Learned estimates of DFT results for possibly hypothetical materials (not calculations)

Compound, Symmetry, System, Functional, Remark, Result
single-layer Bi2Se3 on an Al(100) electrode, -, -, ML-r²SCAN+rVV10, -, unrelaxed interfacial cleavage energy 0.55 J/m²
GaN, Fm-3m, "N interstitial, in the growth limit that most favours this defect", ML-r²SCAN with HSE06 band edges, further charges may be stable, formation energy with the Fermi level at midgap 4.62 eV
66WO3–34SiO2 glass (mol%), -, -, ML-r²SCAN with HSE06's shift, a learned potential made the glass; this method failed a lab check, estimated optical band gap Eg from the Tauc plot 4.16 eV
Sr2Nb8CrO9, P-3m1, -, ML-HSE06, -, estimated Eg 0.00 eV
29Al2O3–25.8SiO2–23.2HfO2–21.9ZrO2 glass (mol%), -, -, ML-r²SCAN+rVV10, a learned potential made the glass, energy of formation from the elements -3.33 eV per atom
Cs10Nb2Se5O5, Pbcm, -, ML-r2SCAN, -, estimated Eg 2.47 eV
"HgxMg1−xS (x = 0.5625)/In0.4375Ga0.5625As0.125P0.875, strained to Si (001)", -, -, ML-HSE06 + SOC, this method failed a lab check, conduction band offset ΔEc (positive if lower in Hg0.5625Mg0.4375S) 0.81 eV
W3SnAl3, I4/mmm, -, ML-r2SCAN, -, estimated Eg 0.00 eV
CdSe, F-43m, Se interstitial, ML-r²SCAN with HSE06 band edges, further charges may be stable, (0/+) defect level above the top of the valence band 0.42 eV
MgPt2, Cmcm, (131) facet, ML-RPBE, -, E_ads of OH (RPBE) -0.18 eV
crystalline Hf3MoN4–amorphous HfO2 interface, -, -, ML-r2SCAN, a learned potential made the glass, work of separation with slabs frozen at the interface geometry 2.45 J/m²
K2TiCdO4, P2/m, -, ML-r2SCAN, -, average electron effective mass 1.10 m_e
Ta2Ti4FeP2, C2/c, -, ML-revTPSS, -, incompressibility 185 GPa
"TiRe/Si(100), with Mg segregated at the interface", -, -, ML-r²SCAN with HSE06 band edges, this method failed a lab check, Schottky barrier height for electrons 0.30 eV
Al(111)/LaPO4(010) (monazite type) interface, -, -, ML-r²SCAN+rVV10, this method failed a lab check, W_sep 0.50 J/m²
Ge50P19Te27Se4 glass, -, -, ML-r²SCAN+rVV10, a learned potential made the glass, density ρ 5.01 g/cm³